## Ca2CoV2O8 in Cmce, at T = 300 K
ML-r²SCAN+U results
isotopically pure κ_ph: 3.7 W m-1 K-1

## Ti2PtSi2 in C2/m, paired Si-on-Pt and Pt-on-Si antisites, charge: 0
ML-r2SCAN results
swap energy ΔE_swap for two nearby atoms: 1.25 eV

## Gd4Hf5Mg5Bi6O30 in R3
ML-r2SCAN results
electronic dielectric constant: 4.76

## Mg2Sn2Sb3P in C2
ML-r²SCAN+rVV10 results
remark: without LO-TO splitting
top zone-centre optical mode: 336 cm-1

## Cu2GaTiTe4(0 0 1) surface in I-42m
ML-r²SCAN+rVV10 results
E_surf: 0.45 J/m2

## Ca4Pb2Bi(0 0 1) surface in I-42d
ML-r2SCAN results
work function: 3.48 eV

## junction between β-Al0.25In0.25Ga1.5O3 and β-AlGaO3, pseudomorphic on β-Al0.5Ga1.5O3(−201)
an ML model of a dielectric-dependent hybrid+SOC results
remark: this method failed a lab check
conduction band lineup (β-AlGaO3 measured from β-Al0.25In0.25Ga1.5O3): 0.78 eV

## Mg2Pt3O8 in P63mc
ML-r2SCAN results
estimated energy band gap: 1.63 eV

## RbYS2(0001)/ScNbO4(010) heterojunction
ML-r²SCAN+rVV10 with HSE06 band edges results
valence band lineup (RbYS2 measured from ScNbO4): 4.28 eV

## EuRuB4 in Pbam, B and Eu on each other's sites, charge: 0
ML-r2SCAN results
swap energy ΔE_swap for two nearby atoms: 7.61 eV

## Ga2O3 (gallium oxide) in R-3c, F dopant on an O site (F_O)
ML-HSE06 results
remark: further charges may be stable
trap level E_t − E_v (+1/0): 4.64 eV

## P21/m TiS3(001) on Fm-3m MgO(100)
ML-r²SCAN+rVV10 with HSE06 band edges results
valence band lineup (TiS3 measured from MgO): 0.56 eV

## Ag2MoI4O14 in C2/m
ML-r2SCAN results
electron effective mass: 2.75 m0

## La3O4F in R-3m
ML-r2SCAN results
formation energy per atom: -3.80 eV atom⁻¹

## Sr2Pd2In3 in C2/m
ML-r2SCAN results
Drude plasma frequency: 4.05 eV

## TiGa4Fe4Ge3 in P2
ML-r²SCAN, quasi-harmonic to first order results
direction-averaged linear expansion coefficient α_L(300 K) computed with the r2SCAN functional: 14.1 ppm/°C

## Li3NbO4(110)/Cu2O(110) heterojunction
ML-r²SCAN+rVV10 with HSE06 band edges results
valence band lineup (Li3NbO4 measured from Cu2O): -3.09 eV

## Sr5Ge5Si2 in C2/m
ML-r2SCAN results
formation energy per atom: -0.55 eV atom⁻¹

## Ir2GeSnTe2 in P2_1
ML-HSEsol results
estimated energy band gap: 1.02 eV

## Sc4Ta3BSbAuN2 in R3
ML-r2SCAN results
B_0: 162 GPa

## As4S4 (tetraarsenic tetrasulfide) in P2_1/c, paired S-on-As and As-on-S antisites, charge: 0
ML-r²SCAN+rVV10 results
swap energy ΔE_swap for two nearby atoms: 1.47 eV

## SnO2(101) with a monoclinic MoO2(10-1) overlayer
ML-r²SCAN+rVV10 results
remark: this method failed a lab check
work of separation: 3.18 J/m2

## amorphous Si-Al-B-Hf-O (cation ratio Si:Al:B:Hf = 70:14:10:6)
ML-r²SCAN+rVV10 results
remark: a learned potential made the glass
formation energy: -2.98 eV atom⁻¹

## junction between β-Al0.25In0.25Ga1.5O3 and β-Al1.5In0.25Ga0.25O3, pseudomorphic on β-Al1.25Ga0.75O3(001)
an ML model of a dielectric-dependent hybrid+SOC results
remark: this method failed a lab check
valence band lineup (β-Al0.25In0.25Ga1.5O3 measured from β-Al1.5In0.25Ga0.25O3): 0.32 eV